| compound | space group | case | method | remark | result |
|---|---|---|---|---|---|
| HfOs/N-terminated diamond(111) Schottky junction | - | - | ML-DFT-r2SCAN | - | energy per unit interface area 4.19 J/m^2 |
| CaCuCrS$_{3}$ | P2$_{1}$/m | - | ML-DFT-r2SCAN | - | modulus of rigidity (G) 39.1 GPa |
| La$_{3}$Ag$_{3}$In | C2/m | - | ML-DFT-r2SCAN | - | plasma frequency ω$_{p}$ 2.31 eV |
| BaAuIn5 | P4/mmm | - | ML-DFT-r2SCAN | - | estimated bandgap energy 0.00 eV |
| Ba2BiInS5 | Cmc21 | (100) surface, from the bulk band edges | ML-DFT-HSE06 | - | valence band maximum below the vacuum level 5.23 eV |
| SrCaLaTaIr(112) slab | P4/nmm | - | ML-r2SCAN+rVV10 | - | surface energy γ 0.83 J/m^2 |
| Ba$_{2}$MgBiSb | Cmc2$_{1}$ | tantalum-on-magnesium substitution (Ta$_{\mathrm{Mg}}$) | ML-DFT-HSE06 | further charges may be stable | donor level (0/+) above E$_{v}$ 0.77 eV |
| Ta$_{2}$O$_{5}$(110) (B-type pentoxide structure)/Pd(001) interface | - | - | ML-r2SCAN+rVV10 with HSE06 band edges | - | n-type Schottky barrier 2.34 eV |